Estimates, from a fitted model

For each compound: ML-estimated fundamental band gap [eV]; ML-estimated heat conductivity [W/m·K]
Rb3Ce2DyTe6, 1.87 0.9
LiCs2GdI6, 3.54 0.48
RbErGeS4, 3.12 1.2
Eu7Ge3S20Sn2Zn3, 2.15 1.3
BaAg2Si0.97Ge0.03Se4, 1.78 0.46
Cs2MnSe8, 1.56 0.55
FeSbS3, 0.85 2.1
Pr3W0.94Mo0.06O6Cl3, 3.39 1.4
Sr0.05Ba1.95SbAsSe5, 1.39 0.50
Zn0.55S0.9Ga0.1P0.45, 2.29 2.3
Rb2Si2Hg3S8, 2.85 0.52
Yb4Se3O4, 1.60 2.6
Ga1.9Al0.1GePbSe6, 1.98 0.65
Cu0.99Co0.01InTe2, 0.99 4.2
Tb3Al2PS10, 2.74 1.2
SI, 2.29 1.4
BrClO, 2.64 1.4
BaDy4Ag2Sn3S14, 1.80 0.8
Tm2Fe2Se5, 0.81 1.4
Sr0.9978Ca0.0022S, 4.32 9
RbSb(SeO4)2, 3.97 2.0
NaBi(GeSe3)2, 1.38 0.61
Ag6.12Ba6Sn0.88S16, 1.84 0.53
GaSb0.7As0.3, 0.68 11
BaCr2Se4, 1.08 1.5
NaYSe0.42S1.58, 3.64 3.0
Fe(BrO3)3, 2.47 2.5
La2S0.3O2.7, 4.62 3.9
Cs2Ca3Se4, 3.55 1.1
Cs2.61Ag0.39BiP4BaO14, 3.65 0.9
TlCl3, 3.41 0.77
Ge(SO3)2, 5.79 4.8